NbAs (103)/hexagonal MoTe2 (0001) | ML-r2SCAN+rVV10 with HSE06 band edges (remark: this method failed a lab check) | Schottky barrier height for electrons: 0.55 eV
Si2H12Ir3O16 [I4/m], (101) face | ML-RPBE | RPBE adsorption energy of OH: 0.48 eV
In0.125Ga0.875As0.125P0.875/In0.875Al0.125P heterojunction (substrate: GaAs(001)) | ML-HSE06 + spin-orbit coupling (remark: this method failed a lab check) | CBM of In0.875Al0.125P relative to In0.125Ga0.875As0.125P0.875: -0.17 eV
amorphous SiO2-Al2O3-Y2O3 (molar ratio 75.8:18:6.2) | an ML model of a learned potential | mass density: 2.62 g/cm^3
RbBaZnF6 (rubidium barium zinc fluoride) [Imma], at 300 K | ML-DFT (r2SCAN) | κL (isotopically pure): 0.92 W/(m·K)
PtV2O7 (platinum vanadium oxide) [Pa-3] | ML-DFT (r2SCAN) | ε_elec from r2SCAN: 5.65
Au2Pb on GaN(10-10) | ML-DFT (r2SCAN) | interfacial energy γ: 1.23 J/m²
amorphous Al2O3-SiO2-La2O3 (molar ratio 36.1:49.6:14.3) | ML-DFT (r2SCAN) (remark: a learned potential made the glass) | estimated gap with tail states: 4.30 eV
Tm-Ni-Al compound TmNiAl4 [Cmcm], (112) face | ML-DFT (r2SCAN) | surface energy σ: 1.48 J/m²
SrF2 (111) on ScAl3C3 (10-14) | ML-r2SCAN+rVV10 with HSE06 band edges | VBM of SrF2 relative to ScAl3C3: -6.42 eV
face-centered cubic palladium, dilute Ca dopant | ML-DFT (r2SCAN) | dissolution energy from the elemental solute: -1.88 eV
PtGeS3 [C2/m], substitutional N on the S site (N_S) | ML-hybrid DFT (HSE06) (remark: further charges may be stable) | (0/−1) defect level above the top of the valence band: 0.98 eV
β-tungsten, dilute Zr dopant | ML-DFT (r2SCAN) | dissolution energy from the elemental solute: 0.54 eV
scandium monoxide [Pmmn], (101) face | ML-DFT-PBEsol | work function φ: 3.28 eV
ZrNi2Si2/In2AsP (001) Schottky contact | ML-r2SCAN with HSE06 band edges (remark: this method failed a lab check) | Schottky barrier height for electrons: 0.02 eV
Mo2Se3S [P3m1] | ML-hybrid DFT (HSE06) | electronic contribution to the dielectric constant: 12.3
CdSe0.125Te0.875/CdTe heterojunction (substrate: MgTe(001)) | ML-HSE06 + spin-orbit coupling (remark: this method failed a lab check) | VBM of CdSe0.125Te0.875 relative to CdTe: -0.06 eV
amorphous Sb44Ge32Se24 | ML-r2SCAN with HSE06's shift (remark: a learned potential made the glass; this method failed a lab check) | estimated Tauc gap: 0.27 eV
Ge7CO4 [P-4] | ML-DFT (r2SCAN) | formation energy: -0.71 eV atom⁻¹
Ni7Ga3TbB4C [R3m] | ML-DFT (r2SCAN) (remark: 4f levels left out) | estimated band-gap energy: 0.00 eV
Ti2NiBPt6W4 [P-1] | ML-DFT (r2SCAN) | formation energy: -0.49 eV atom⁻¹
Sc2Pt/6H-SiC (000-1) Schottky contact | ML-r2SCAN with HSE06 band edges (remark: this method failed a lab check) | Schottky barrier height for electrons: 1.00 eV
amorphous As23Ge16Se41S20 | ML-r2SCAN+rVV10 (remark: a learned potential made the glass) | E: 15.2 GPa
indium phosphide [F-43m], substitutional Cu on the P site (Cu_P) | ML-r2SCAN+rVV10 with HSE06 band edges (remark: further charges may be stable) | (+1/0) defect level above the top of the valence band: 0.49 eV